Calculated results with some random noise added

approximate HSE06 run on monoclinic ZrO2, N on the O sublattice adjacent to the N_O substitutional defect finished: complex binding energy, N_O(+2) + N_O(+2) → N_O–N_O(+4) = 3.3 eV
approximate HSE06 run on baddeleyite-type HfO2, La substituting for Hf in the first coordination shell of one Sc atom in place of a host Hf atom (remark: the host may rearrange around La_Hf–Sc_Hf(0)) finished: charge-neutral pair binding energy = 1.2 eV
approximate HSE06 run on wurtzite AlN, Ca on Al's site next to a vacancy of Al (remark: Ca_Al–v_Al(-4) may not be converged; Ca_Al–v_Al can rearrange into a lower defect; v_Al can rearrange into a lower defect) finished: binding energy associated with Ca_Al(-1) + v_Al(-3) → Ca_Al–v_Al(-4) = -0.86 eV
approximate r2SCAN run on fcc Ni, H in interstitial configuration finished: migration barrier (in all three dimensions) = 0.71 eV
approximate HSE06 run on HfZrO4 in Pc, one H atom in an interstitial position in the first coordination shell of the Sr-on-Hf substitution, an ordered alloy (remark: the host may rearrange around Sr_Hf–H_i(+1)) finished: energy of the +1/-1 transition above the valence band top = 0.89 eV
approximate r2SCAN run on β-Ga2O3, Sn_Ga-V_Ga pair carrying total charge -2 (remark: r2SCAN's barrier changed by -0.33 eV from the smaller supercell to the larger, so it may not be converged in the cell's size) finished: hopping barrier for long-range diffusion (along [0 1 0]) = 2.71 eV
approximate HSE06 run on fluorite CaF2, vacant F site with a single H interstitial as its nearest neighbour (remark: the atom fills the vacancy) finished: neutral complex dissociation energy = 4.89 eV
approximate HSE06 run on 4H-SiC, one O atom in an interstitial position next to Si substituting for C finished: +2/0 transition level relative to the CBM (downward) = 1.7 eV
approximate HSE06 run on 2H-MoS2 in P63/mmc, P_S-Ta_Mo complex finished: binding energy with the Fermi level at mid-gap = -0.59 eV
approximate r2SCAN run on Si3N4, +1 state of the interstitial Fe atom, β-phase, unpaired electrons: 3 finished: long-range migration barrier (along [0 0 1]) = 0.77 eV
approximate HSE06 run on low quartz (SiO2), complex of the C-on-Si substitution and F at an interstitial site at nearest-neighbour separation (remark: C_Si–F_i(+1) can rearrange into a lower defect; C_Si–F_i(0) can rearrange into a lower defect; C_Si–F_i can rearrange into a lower defect) finished: ε(+1/0) above the valence band maximum = 1.32 eV
approximate r2SCAN run on TiN in Fm-3m, Cu_Ti with a neighbouring V_Ti, rock-salt finished: migration barrier (in all three dimensions) = 2.71 eV